- Y2PdFeS6 (space group P21/c), (100) surface, from the bulk band edges: ML-HSE ionization energy 5.99 eV
- calcium magnesium fluoride (CaMgF₄) (space group Cmcm), (110) surface plane, from the bulk band edges: ML-r²SCAN ionization energy 8.85 eV
- Ag₂VO₂F₃ (space group Pnma), (011) surface plane, from the bulk band edges: ML-HSE ionization energy 7.50 eV
- barium strontium tantalum oxide (Ba₃SrTa₂O₉) (space group P3̄m1), (011̄2) surface plane, from the bulk band edges: ML-HSE ionization energy 6.08 eV
- Ge₄Sb₂Se₅S₄ (space group R3̄m), (011̄2) surface plane, from the bulk band edges: ML-HSE ionization energy 5.11 eV
- Cs3PaO2Cl4 (space group C2/c), (100) surface, from the bulk band edges: ML-r2SCAN+rVV10 ionization energy 5.53 eV
- C₁₅H₉F₉Sn (space group P1̄), (101̄) surface plane, from the bulk band edges: ML-HSE ionization energy 6.64 eV
- SrNb2O6 (space group P21/c), (010) surface, from the bulk band edges: ML-r²SCAN ionization energy 6.63 eV
- bismuth gallium oxide (BiGaO₃) (space group C2/c), (100) surface plane, from the bulk band edges: ML-HSE ionization energy 6.22 eV
- calcium magnesium germanide (CaMgGe) (space group Pnma), (001) surface plane, from the bulk band edges: ML-r²SCAN ionization energy 2.38 eV
- BiNbO4 (space group Pnc2), (102) surface, from the bulk band edges: ML-HSE ionization energy 7.25 eV
- ordered Cd₀.₈₇₅Zn₀.₁₂₅Te (space group F4̄3m), (110) surface plane, from the bulk band edges: ML-HSE ionization energy 5.74 eV
- silver bismuth fluoride (Ag₆BiF₁₂) (space group P1̄), (001) surface plane, from the bulk band edges: ML-r²SCAN ionization energy 6.45 eV
- lutetium cobalt tantalum oxide (Lu₁₂CoTa₃O₂₈) (space group P1), (010) surface plane, from the bulk band edges: ML-HSE ionization energy 6.54 eV
- potassium erbium molybdenum oxide (KErMo₂O₈) (space group C2/c), (111̄) surface plane, from the bulk band edges: ML-HSE (remark: 4f levels left out) ionization energy 8.30 eV
- Li3Cu6SbAs2S12 (space group I222), (010) surface, from the bulk band edges: ML-HSE ionization energy 5.97 eV
- Sr2Mn2OSe2F2 (space group I4/mmm), (101) surface, from the bulk band edges: ML-HSE ionization energy 3.86 eV
- Y2Hf2O7 (space group P21/m), (112) surface, from the bulk band edges: ML-HSE ionization energy 7.24 eV
- plutonium vanadium sulfide (PuV₂S₄) (space group Imm2), (010) surface plane, from the bulk band edges: ML-r²SCAN ionization energy 4.98 eV
- strontium indium phosphide (Sr₃In₂P₄) (space group C2/c), (110) surface plane, from the bulk band edges: ML-r2SCAN+rVV10 ionization energy 3.72 eV
- zinc indium selenide (Zn₃In₂Se₆) (space group R3), (011̄2) surface plane, from the bulk band edges: ML-r2SCAN+rVV10 ionization energy 5.96 eV
- beryllium nickel oxide (BeNiO₂) (space group I4₁/amd), (101) surface plane, from the bulk band edges: ML-r2SCAN+U ionization energy 5.79 eV
- Sr₂UO₂(PO₄)₂ (space group P1̄), (111) surface plane, from the bulk band edges: ML-HSE ionization energy 8.40 eV
- VS4 (space group C2/c), (11-1) surface, from the bulk band edges: ML-HSE ionization energy 5.63 eV
- (NH₄)₂TiP₄O₁₃ (space group P1̄), (001) surface plane, from the bulk band edges: ML-HSE ionization energy 8.36 eV
- MgCrO4 (space group P3121), (10-10) surface, from the bulk band edges: ML-HSE ionization energy 9.69 eV
- Sr2MnMoO6 (space group I4/m), (101) surface, from the bulk band edges: ML-r2SCAN+U ionization energy 3.33 eV
- Sr2RuO2Se2 (space group C2/m), (31-2) surface, from the bulk band edges: ML-HSE ionization energy 4.84 eV
- potassium zinc iodide (K₂ZnI₄) (space group Pmm2), (010) surface plane, from the bulk band edges: ML-HSE ionization energy 6.36 eV
- (NH₄)₂Mn(SO₄)F₃ (space group P2₁/c), (011) surface plane, from the bulk band edges: ML-HSE ionization energy 7.49 eV
- Rb2HfCl6 (space group Pmn21), (110) surface, from the bulk band edges: ML-HSE ionization energy 7.88 eV
- RbRu(CN)₃ (space group Fm3̄m), (111) surface plane, from the bulk band edges: ML-HSE ionization energy 5.91 eV